Machine-learning estimates for real and hypothetical materials (not first-principles results).

Crystal; Symmetry; Method; Result
Cs2CuNiTe2O12; P-1, no. 2; ML-r²SCAN shifted to the HSE06 gap; estimated onset above band gap 0.06 eV
Sr2FeGe2O7; P-1, no. 2; ML-r2SCAN; bulk over shear modulus 2.6